Machine-learning estimates, not calculations

crystal, space group, system, method, result
periclase (MgO), -, Fe-on-Mg substitution and the Te_O substitutional defect side by side, surrogate HSE06, binding energy (positive if they attract) (Fe_Mg(+1) + Te_O(+1) → Fe_Mg–Te_O(+2)) 0.5 eV
bixbyite In2O3, Ia-3, substitutional Be on the In site directly beside substitutional Si on the In site, ML-estimated HSE06, charge-conserving binding energy for Be_In(+1) + Si_In(+1) → Be_In–Si_In(+2) 0.76 eV
α-quartz SiO2, P3221, phosphorus in place of one silicon atom beside a Nb_Si substitution, ML-HSE06, binding energy (positive if they attract) (Nb_Si(-1) + P_Si(-1) → Nb_Si–P_Si(-2)) 0.56 eV
cassiterite (SnO2), -, substitutional Zn on the Sn site in the first coordination shell of Fe at an interstitial site, ML-HSE06, reaction energy gain for Zn_Sn(-2) + Fe_i(+2) → Zn_Sn–Fe_i(0) 2.8 eV
wurtzite BeO, P63mc, complex of substitutional Ca on the Be sublattice and Sr in place of one Be atom, estimated HSE06, binding energy associated with Ca_Be(0) + Sr_Be(-2) → Ca_Be–Sr_Be(-2) 1.05 eV
alpha-Al2O3, R-3c, In_Al substitution next to a Cu_i interstitial, ML-HSE06, charge-neutral pair binding energy 1.08 eV
cubic diamond (C), -, B_C-W_C pair, ML-predicted HSE06, binding energy (positive if they attract) (B_C(-1) + W_C(+2) → B_C–W_C(+1)) 2.95 eV
rutile TiO2, -, nearest-neighbour pair of one Ge atom in place of a host Ti atom and an empty O lattice site, ML-predicted HSE06, equilibrium binding energy at mid-gap 0.14 eV
zinc-blende SiGe, -, "first-neighbour pair formed by N at a site normally held by Ge and P on the Si sublattice, an ordered alloy", surrogate HSE06, binding energy (positive if they attract) (between neutral defects) 1.54 eV
quartz-type GeO2, -, Ga_Ge-Li_Ge complex, ML-HSE06, binding energy (positive if they attract) (between neutral defects) 1.94 eV
zinc-blende GaSb, -, nearest-neighbour pair of C at a site normally held by Sb and the Cr interstitial, surrogate HSE06, E_B (neutral) 0.99 eV
cubic Y2O3, -, substitutional La on the Y sublattice paired with a Sr atom occupying an Y site, ML-HSE06, fixed-charge binding energy (q = +1) 0.26 eV
4H-SiC, -, vanadium-on-Si substitution adjacent to a Zn-on-Si substitution, surrogate HSE06, "association energy (E_F at the CBM, positive means attraction) -0.86 eV"
polar orthorhombic HfO2, Pca21, extra Cu atom between lattice sites next to a vacant Hf site, ML-predicted HSE06, binding energy for v_Hf(-1) + Cu_i(+2) → v_Hf–Cu_i(+1) 2.66 eV
monoclinic ZrO2, -, Ca_Zr-Se_O pair, ML-predicted HSE06, "complex binding energy, Ca_Zr(-2) + Se_O(0) → Ca_Zr–Se_O(-2) 0.3 eV"
CuAu-I ordered InGaAs2, -, "single As vacancy immediately neighbouring the Al_In substitutional defect, an ordered alloy", ML-predicted HSE06, neutral complex dissociation energy -0.13 eV
wurtzite AlN, -, Be_i-C_i complex, ML-predicted HSE06, neutral binding energy 4.57 eV
beta-Ga2O3, C2/m, C_O-Co_i pair, ML-estimated HSE06, fixed-charge binding energy (q = 0) 1.27 eV
rhombohedral LaAlO3, -, nearest-neighbor pair of hafnium in place of one lanthanum atom and beryllium substituting for lanthanum, ML-predicted HSE06, binding energy (positive if they attract) (Be_La(+2) + Hf_La(+1) → Be_La–Hf_La(+3)) 0.14 eV
orthorhombic Si2N2O, -, 1NN complex of substitutional Be on the Si site with a single S atom replacing N, estimated HSE06, fixed-charge binding energy for Be_Si(0) + S_N(+1) → Be_Si–S_N(+1) 1.63 eV
zinc-blende ZnSe, -, 1NN complex of substitutional Sn on the Zn site with an interstitial F atom, ML-HSE06, binding energy of the complex formed via Sn_Zn(+2) + F_i(-1) → Sn_Zn–F_i(+1) 1.01 eV
α-Ge, -, interstitial oxygen beside gallium replacing a germanium atom, estimated HSE06, pair binding energy at total charge -1 0.12 eV
wurtzite ZnO, -, Sn occupying one Zn site as a nearest neighbour of C on the O sublattice, ML-predicted HSE06, binding energy (positive if they attract) (C_O(0) + Sn_Zn(+2) → C_O–Sn_Zn(+2)) 0.67 eV
β-Si3N4, -, Mn_i interstitial beside Ti in place of one Si atom, ML-HSE06, binding energy at E_F = mid-gap 0.88 eV
zinc-blende GaAs, -, substitutional Ge on the Ga sublattice next to Te on the As site, surrogate HSE06, binding energy (positive if they attract) (between neutral defects) -0.1 eV
cubic Sc2O3, -, V_O-Be_i pair, estimated HSE06, energy released by the reaction v_O(0) + Be_i(+1) → v_O–Be_i(+1) 1.6 eV
wurtzite GaN, P63mc, complex of one Na atom in an interstitial position and the Ca_Ga substitutional defect at nearest-neighbour separation, ML-estimated HSE06, pair binding energy at total charge +1 0.31 eV
zinc-blende AlAs, F-43m, Mg on Al's site next to interstitial F, ML-estimated HSE06, "energy lowering upon pairing, Mg_Al(-1) + F_i(-1) → Mg_Al–F_i(-2) -0.13 eV"
HfZrO4, Pc, "F interstitial beside substitutional C on the Zr sublattice, an ordered alloy", ML-estimated HSE06, charge-neutral pair binding energy 1.11 eV
hexagonal BN, -, Ge at a site normally held by B in the first coordination shell of Mg on the B sublattice, estimated HSE06, binding energy (positive if they attract) (Fermi level at mid-gap) 1.35 eV
zinc-blende InP, -, Mn on In's site next to O on P's site, ML-predicted HSE06, neutral binding energy 1.44 eV
hexagonal La2O3, -, Hf atom occupying a La site next to Hf on the La site, ML-predicted HSE06, binding energy (Fermi level at the conduction band's bottom) 0.34 eV